Values estimated by a neural network for real and hypothetical materials.

Ge7As7P24 [#2], neutral vacant Ge site, Ge-rich regime
functional: ML-r2SCAN+rVV10
formation energy: 1.04 eV

Ca2ZnSn2O7 [P-421m]
functional: ML-r2SCAN meta-GGA
electronic part of the relative permittivity (εel): 3.52

Ag2NiTiO4 [#57]
functional: ML-r2SCAN+U
elastic shear modulus: 40.3 GPa

amorphous SiO2/HfO2 with an oxide layer of 75% Dy and 25% Na
functional: ML-r2SCAN meta-GGA
remark: a learned potential made the glass; this method failed a lab check; the HfO2 is largely crystalline
Vth change: -0.805 V

NbB(010) covered by TiN(001)
functional: ML-r2SCAN+rVV10
remark: this method failed a lab check
interface separation energy: 2.78 J m⁻²

Al0.8125Ga0.1875As0.6875P0.3125/AlAs on GaAs(001)
functional: ML-HSE06 + SOC
remark: this method failed a lab check
ΔEv (first layer relative to the second layer): 0.01 eV

interface between Er5Ga3 and 6H-SiC(0001)
functional: ML-r2SCAN with HSE06 band edges
remark: this method failed a lab check; 4f levels left out
n-type Schottky barrier: 0.87 eV

PtTi15O32 [#1]
functional: ML-HSE06 hybrid DFT
predicted VBM–CBM gap: 3.11 eV

Zr3TlN [#63], (100) facet
functional: ML-r2SCAN meta-GGA
vacuum work function: 3.37 eV

TlCd2O2(GaO3) [#55]
functional: ML-r2SCAN meta-GGA
predicted VBM–CBM gap: 0.49 eV

ScNb2Si2 [#127], (201) facet
functional: ML-r2SCAN meta-GGA
vacuum work function: 4.20 eV

Fe3BeB16 [#10]
functional: ML-r2SCAN meta-GGA
bulk modulus B0: 247 GPa

a-SiO2/a-HfO2 interface with Al–V oxide interlayer (cation ratio 50:50)
functional: ML-r2SCAN meta-GGA
remark: a learned potential made the glass; this method failed a lab check; the HfO2 is largely crystalline
Vth change: 0.029 V

HoScB4 [#191]
functional: ML-r2SCAN meta-GGA
electron-phonon resistivity at 300 K: 11.5 μΩ·cm

Al3InSn2Se8 [#12], H at an interstitial site
functional: ML-HSE06 hybrid DFT
remark: further charges may be stable
(+1/0) CTL above the VBM: 0.90 eV

junction between AlGaSb (62.5% Al) and InSb on ZnSe0.5625Te0.4375(110)
functional: ML-HSE06 + SOC
remark: this method failed a lab check
ΔEc (second layer relative to the first layer): -0.48 eV

K3NbTeS3 [#1]
functional: ML-r2SCAN+rVV10
formation enthalpy: -1.31 eV per atom

amorphous tellurium lead titanium oxide (Te0.64Pb0.26Ti0.1O1.74)
functional: ML-r2SCAN meta-GGA
remark: a learned potential made the glass
static dielectric constant: 23.0

Cu5Pb2O6 [#162]
functional: ML-r2SCAN meta-GGA
electron-phonon resistivity at 300 K: 71 μΩ·cm

a-Si21.6Ta11.6O56.1N10.7
functional: ML-r2SCAN meta-GGA
remark: a learned potential made the glass
energy of formation (E_form): -2.56 eV per atom

MgHfSe3 [#162]
functional: ML-r2SCAN meta-GGA
effective mass of holes: 0.57 m_e

trigonal Ti2O(10-10) with a hexagonal Cr2AlC(0001) overlayer
functional: ML-r2SCAN+rVV10
remark: this method failed a lab check
work of separation per unit area: 4.44 J m⁻²

LaSb5O12 [#166], N substituting for O, at the allowed chemical potentials that minimize its formation energy
functional: ML-r2SCAN with HSE06 band edges
remark: further charges may be stable
defect formation energy at mid-gap: 3.24 eV

TiN(001) on HfO2(−111) (baddeleyite structure)
functional: ML-r2SCAN+rVV10 with HSE06 band edges
n-type Schottky barrier: 1.28 eV

K3NbO2S2 [Fmm2]
functional: ML-r2SCAN meta-GGA
electronic part of the relative permittivity (εel): 3.22

Nb2Se9 [#2], Sb substituting for Se
functional: ML-DD-RSH-CAM
remark: further charges may be stable
(0/-1) CTL above the VBM: 0.78 eV

SrCaFeH6 [F-43m]
functional: ML-evGW0
predicted VBM–CBM gap: 3.96 eV

(HfO2)0.693(Ta2O5)0.17(Al2O3)0.137 glass
functional: ML-r2SCAN+rVV10
remark: a learned potential made the glass
density ρ: 8.05 g/cm3

TaGeAs [Pnma]
functional: ML-r2SCAN+rVV10
bulk modulus B0: 162 GPa

Ce2Zr2As2O13 [#2]
functional: ML-r2SCAN meta-GGA
bulk modulus B0: 126 GPa

MnSc2TiO6 [#146], (41-50) facet
functional: ML-r2SCAN meta-GGA
valence band maximum below the vacuum level: 4.78 eV

antifluorite Na2O(110) with an orthorhombic RuP2(010) overlayer, lattice match 2
functional: ML-r2SCAN+rVV10
remark: this method failed a lab check
work of separation per unit area: 1.10 J m⁻²